Compound & Symmetry & Method & Minimum unscreened plasma energy over polarizations [eV] \\
\hline
NiZn$_{8}$ & I4/mmm, #139 & ML-r2SCAN & 7.55 \\
TaAg$_{3}$ & P4/nmm, #129 & ML-r2SCAN & 4.88 \\